ML estimates for materials that may not exist

Ag2Ga2Se3O (C2) by ML-r2SCAN+rVV10 => mean phonon frequency 176 cm-1
ScPd2 (Fm-3m) by ML-r2SCAN meta-GGA => reflectance (550 nm) 48.4 %
Ba(110) on Li3PO4(010) by ML-r2SCAN+rVV10 => spacing 2.68 Å
Bi2CoGaO6 (Cm) by ML-HSE06 hybrid DFT => predicted least direct gap 3.05 eV